Surrogate-model predictions

surrogate HSE06 run on silicon, Co interstitial paired with Mg on a lattice site finished: binding energy (positive if they attract) (between neutral defects) = 1.85 eV
ML-predicted HSE06 run on m-hafnium oxide, Na-on-Hf substitution paired with a Fe-on-Hf substitution finished: binding energy (positive if they attract) (Fe_Hf(-1) + Na_Hf(-2) → Fe_Hf–Na_Hf(-3)) = 0.33 eV